These notes report only estimates from a machine-learned model of what the named methods would give, not calculations or measurements. Some random noise has been added.

Using surrogate r2SCAN+rVV10, we find that the relaxed adhesion energy (work per area to split the interface, minimized over which surface keeps the impurity) for rutile-type SnO2(101) coated with Re(0001), with a sheet density of 3.7e14 N atoms per cm² at the boundary (remark: this method failed a lab check: a work of adhesion's change between two substrates) is 1.9 J/m2.
Next is a single W interstitial in the first coordination shell of C occupying one O site in GeO2 (P3121), where surrogate HSE06 puts the neutral binding energy (referenced to the two isolated neutral defects, positive if pairing is favoured) at about 4.7 eV.
Here the solute segregation energy (energy with the dopant at its preferred interface site less that with it in the semiconductor) for vanadium at an interstitial site at the interface of Si(001) with an overlayer of amorphous Zr0.7La0.3O1.85 (remark: an idealized interface; a learned potential made the glass) is given by surrogate r2SCAN as about 0.01 eV.
As for Sn(100) in contact with lithium niobate-type LiTaO3(10-10) across an interface containing 7.8e14 atoms/cm² of B (remark: this method failed a lab check: a work of adhesion's change between two substrates), the impurity-modified work of separation with surrogate r2SCAN+rVV10 comes out at about 0.8 J/m2.
According to surrogate HSE06, the binding energy for Ni at a site normally held by Si in the first coordination shell of Se substituting for Si in Si (remark: all defects neutral) equals 2.3 eV.
Modelling the first-neighbour pair formed by a single Li atom replacing Al and Ru at an interstitial site in θ-Al2O3 with surrogate HSE06, one finds that the pair binding energy (neutral charge states, negative if unbound) is 7.5 eV.
Question: For the Zn_B substitutional defect directly beside O on the As sublattice in BAs, what is the association energy (energy released on pairing, with all species neutral) in surrogate HSE06? Answer: 2.8 eV.
With exchange and correlation described by surrogate HSE06, the binding energy (cost of moving the two defects far apart, all species neutral) for the first-neighbour pair formed by Nb at an interstitial site and the Cr_Zr substitutional defect in zircon, ZrSiO4 is 7.60 eV.
With surrogate HSE06, the neutral-pair binding energy for an extra Zr atom between lattice sites directly beside Re at a site normally held by Sr in SrTiO3 is 5.0 eV.
At the surrogate r2SCAN level, the interfacial work of separation for the Ag(111)/Ni2B(112) (CuAl2 structure) interface after the addition of Cl at a dose of 1.2e15 cm^-2 (remark: not checked against measurements) is about 1.7 J/m².
For the neutral-state binding energy of an extra Cl atom between lattice sites paired with the Cl interstitial at nearest-neighbour distance in silicon, surrogate HSE06 yields about 0.5 eV.
Modelling the vacancy-centred Zn2SnV cluster in Ge (remark: all defects neutral) with surrogate HSE06, one finds that the total cluster binding energy is 2.7 eV.
The relaxed work of separation (impurity left on the energetically preferred surface) obtained with surrogate r2SCAN+rVV10 for a film of Cr(110) on lithium niobate-type LiTaO3(10-10) with 0.12 ML of C at the interface (remark: this method failed a lab check: a work of adhesion's change between two substrates) is 1.5 J/m2.
